Machine-learning estimates, not calculations

KNdTe$_2$(0001) (R$\bar{3}$m)/MgCl$_2$(0001) (P$\bar{3}$m1) interface by surrogate r2SCAN+rVV10 => work of separation 0.17 J/m²
PdGe(111) (Pnma)/Pm(0001) (P6$_3$/mmc) interface by surrogate r2SCAN+rVV10 => work of separation 3.16 J/m²
P63/mmc Hf(10-10) on P63/mmc Ti2GaC(0001) by surrogate r2SCAN+rVV10 => work of separation 3.92 J/m²
HfIr$_3$(111) (Pm$\bar{3}$m)/Co(111) (Fm$\bar{3}$m) interface by surrogate r2SCAN+rVV10 => work of separation 4.49 J/m²
Sr(111) on Ti-ended 211 MAX-type Ti$_2$SC(0001) by surrogate r2SCAN+rVV10 (remark: this method has passed no lab check, and failed one on pairs that react) => work of separation 1.68 J/m²
Pnma Nb2C(100) on Pna21 CdP2(100) by surrogate r2SCAN+rVV10 (remark: this method failed a lab check: work of separation) => work of separation 2.27 J/m²
YMg(110) (Pm$\bar{3}$m)/ZrNi$_3$(0001) (P6$_3$/mmc) interface by surrogate r2SCAN+rVV10 => work of separation 3.11 J/m²
Pm-3n Nb3Au(100) on P21/m ZrS3(001) by surrogate r2SCAN+rVV10 (remark: this method failed a lab check: work of separation) => work of separation 2.35 J/m²
LiO(10$\bar{1}$0) (P6$_3$/mmc)/GaN(10$\bar{1}$0) (P6$_3$mc) interface by surrogate r2SCAN+rVV10 => work of separation 0.9 J/m²
Mo$_2$B(211) (I4/mcm)/Hf$_5$Si$_3$(10$\bar{1}$0) (P6$_3$/mcm) interface by surrogate r2SCAN+rVV10 => work of separation 4.52 J/m²
NbAs(001) (I4$_1$md)/TaRu(101) (P4/mmm) interface by surrogate r2SCAN+rVV10 => work of separation 4.59 J/m²
Mo$_2$GaC(10$\bar{1}$2) (P6$_3$/mmc)/HfSiO$_4$(110) (I4$_1$/amd) interface by surrogate r2SCAN+rVV10 (remark: this method failed a lab check: work of separation) => work of separation 1.02 J/m²